Estimates for ideal, clean interfaces

ML-r²SCAN+rVV10 run on film of bcc Ta(110) on cubic Cu3Au(100) finished: work of separation W_sep = 4.53 J/m²
ML-r²SCAN+rVV10 run on film of hexagonal Cr2AlC(0001) on hexagonal perovskite Ba5Nb4O15(0001) (remark: this method failed a lab check: work of separation) finished: work of separation W_sep = 0.61 J/m²
ML-r²SCAN+rVV10 run on film of cubic LuMg(100) on cubic SrHg(100) finished: work of separation W_sep = 2.24 J/m²
ML-r²SCAN+rVV10 run on R-3m Ti5Al2C3(0001) on P42/mnm TiO2(101) (remark: this method failed a lab check: work of separation) finished: work of separation W_sep = 3.46 J/m²